Machine-learning estimates, not calculations

According to surrogate HSE, the In<sub>Zn</sub>–C<sub>S</sub> center in zinc-blende ZnS has a pairing energy (C<sub>S</sub> (q = -2) + In<sub>Zn</sub> (q = +1) -> (C<sub>S</sub>–In<sub>Zn</sub>) (q = -1), positive means attraction) of 1.5 eV.
At the ML-estimated HSE level, Zr migration by the interstitial mechanism in Si (Fd-3m) (diamond-cubic, charge +2) shows a migration barrier of 2 eV.
According to ML-estimated HSE, the I<sub>O</sub>–Ag<sub>Si</sub> center in alpha-quartz SiO<sub>2</sub> (remark: shallow levels aren't counted) has a charge-state transition level (+/0) referenced to the VBM of 2.16 eV.
According to ML-HSE, the N<sub>i</sub>–Br<sub>Te</sub> center in CdTe has a pairing energy (Br<sub>Te</sub> (q = +1) + N<sub>i</sub> (q = +1) -> (Br<sub>Te</sub>–N<sub>i</sub>) (q = +2), positive means attraction) of 0.05 eV.
According to ML-predicted HSE, the Mn<sub>i</sub>–Zr<sub>Ce</sub> center in cubic CeO<sub>2</sub> (remark: shallow levels aren't counted) has a charge-state transition level (3+/2+) referenced to the VBM of 1.98 eV.
According to estimated HSE, the Mn<sub>i</sub>–O<sub>Se</sub> center in 2H-WSe<sub>2</sub> (P6<sub>3</sub>/mmc) has a pairing energy (E<sub>F</sub> at the CBM, positive means attraction) of 0.16 eV.
According to surrogate HSE, Hf on W's site next to Mn on W's site in 2H-WS2 (P63/mmc) has a pairing energy (E<sub>F</sub> at midgap, positive means attraction) of 0.62 eV.
According to ML-predicted HSE, the W<sub>Hf</sub>–Be<sub>Hf</sub> center in m-HfO<sub>2</sub> (remark: shallow levels aren't counted) has a charge-state transition level (-/2-) referenced to the VBM of 4.08 eV.
At the ML-estimated HSE level, the Cr<sub>i</sub>–P<sub>O</sub> center in rutile SnO<sub>2</sub> (P4<sub>2</sub>/mnm) shows a pairing energy (E<sub>F</sub> at the CBM, positive means attraction) of 1.18 eV.
At the ML-HSE level, migration of the Ca interstitial in zinc-blende BAs (2+ charge state) shows a migration barrier of 1.98 eV.
At the estimated HSE level, Be on In's site next to O on As's site in CuAu-I ordered InGaAs2 (P-4m2) (an ordered alloy) shows a pairing energy (E<sub>F</sub> at the CBM, positive means attraction) of 0.41 eV.
At the estimated r²SCAN level, Ti migration by the vacancy mechanism in ZnO (P63mc) (wurtzite, on Zn's site, paired with a vacancy of Zn, charge 0) shows a migration barrier of 1.56 eV.
According to surrogate r²SCAN, migration of the Mo interstitial in α-quartz GeO<sub>2</sub> (2+ charge state) has a migration barrier of 1.27 eV.
At the ML-HSE level, the V<sub>Zn</sub>–Ca<sub>Ga</sub> center in monoclinic InGaZnO<sub>4</sub> (P2/m) (atomically ordered alloy) shows a pairing energy (Ca<sub>Ga</sub> (q = -1) + V<sub>Zn</sub> (q = -2) -> (Ca<sub>Ga</sub>–V<sub>Zn</sub>) (q = -3), positive means attraction) of -0.53 eV.
At the ML-predicted HSE level, the Cu<sub>i</sub>–Zr<sub>Al</sub> center in corundum (Al<sub>2</sub>O<sub>3</sub>) shows a pairing energy (E<sub>F</sub> at midgap, positive means attraction) of -0.07 eV.
According to ML-HSE, the Si<sub>Hf</sub>–Ag<sub>Si</sub> center in hafnon (HfSiO<sub>4</sub>) has a pairing energy (E<sub>F</sub> at midgap, positive means attraction) of 1.14 eV.